crystal  space group  case  theory  remark  result
AgNi3Mn3Mg3  P222  -  ML-DFT-r2SCAN  probably metallic, and in good metals electrons carry most of the heat  minimum phonon thermal conductivity 1.01 W/m·K
Mo-B-Ti metallic glass (15 at.% B and 13 at.% Ti, balance Mo)  -  -  ML-DFT-r2SCAN  a learned potential made the glass  average bond length 2.782 Å
Sr3AlB3O9  P212121  calculated at 300 K  ML-DFT-r2SCAN  -  volumetric heat capacity at constant volume 2.19 MJ/(m³ K)
FeHgBr3  P21  -  ML-r2SCAN+rVV10 shifted to the HSE06 gap  -  static electronic birefringence 0.111